Wherever a method is named below, the value is a machine-learned estimate of what it would give, not a calculation or measurement. Some random noise has been added.

Applied to substitutional As on the Ge site at the interface of V on Ge(001) (remark: an idealized interface), ML-predicted DFT-r2SCAN gives the dopant segregation energy as -1.6 eV.
Applied to a Ga–Ti defect pair (Ga_Si–Ti_i) in Si, ML-predicted DFT-HSE06 gives the binding energy (positive if they attract) (between neutral defects) as 1.75 eV.
The table lists the ML-predicted DFT-r2SCAN minimum segregation energy (interface minus semiconductor interior, at the most favourable site) for a single Mo interstitial at the interface that Si(110) forms with Cr3Si (remark: an idealized interface) as about -2.66 eV.
Turning to the Sn(100)/GaN(10-10) (wurtzite structure) interface after the addition of F at 12.2 atoms per nm² (remark: this method failed its lab check), the ML-predicted r2SCAN+rVV10 work of separation (relaxed, with the impurity staying on whichever surface gives the lower energy) amounts to 1.5 J m⁻².
In the case of a Cr substitutional on Zn complexed with Ru at an interstitial site (Cr_Zn–Ru_i) in zinc-blende ZnSe (F-43m), the pairing energy (neutral pair from neutral constituents, isolated defects minus complex) from ML-predicted DFT-HSE06 is about 1.9 eV.
As for Bi on Si's site next to vanadium on Si's site in diamond cubic Si (Fd-3m), the E<sub>bind</sub> (neutral defects, positive if bound) with ML-predicted DFT-HSE06 comes out at about 1.4 eV.
What does ML-predicted DFT-r2SCAN give for the interfacial dopant segregation energy of interstitial O at the boundary between Si(111) and a film of Os (remark: an idealized interface)? about -0.2 eV.
For the interstitial detachment energy (cost of moving the added interstitial far from the cluster, all species neutral) for a single Pt interstitial attached to the Si4V complex in Ge, the ML-predicted DFT-HSE06 value is 4.8 eV.
System: the LaIr2/Ge(001) interface with one P atom in place of a host Ge atom (remark: an idealized interface); functional: ML-predicted DFT-r2SCAN; segregation energy (best interface site versus semiconductor bulk, negative values favour pile-up): -1.8 eV.
With ML-predicted DFT-HSE06, the pairing energy (isolated defects minus complex) for neutral pair from neutral constituents for Ca on Si's site next to interstitial Sc in diamond cubic Si (Fd-3m) is 3.3 eV.
